niobium sulfide Nb2S (#12), (001) surface
functional: ML-r²SCAN+rVV10
surface energy: 1.16 J/m2

Sc28Ta2Al35Ga5Ir7 (#123), (111) surface
functional: ML-DFT (r2SCAN)
surface energy: 1.69 J/m2

Th2Fe5Ge5P (#70), (311) surface
functional: ML-DFT (r2SCAN)
surface energy: 1.18 J/m2

rubidium uranium protactinium sulfide Rb3U2PaS9 (#221), (110) surface
functional: ML-r²SCAN+rVV10
surface energy: 0.64 J/m2

molybdenum iron silicide MoFeSi (#43), (010) surface
functional: ML-DFT-PBEsol
surface energy: 2.80 J/m2

MgAg2Sn (P4/mmm), (102) surface
functional: ML-DFT (r2SCAN)
surface energy: 0.59 J/m2

WMn2CoP2 (Pmn21), (010) surface
functional: ML-DFT (r2SCAN)
surface energy: 1.85 J/m2

titanium niobium nitride Ti15NbN8 (#44), (312) surface
functional: ML-DFT (LDA)
surface energy: 2.61 J/m2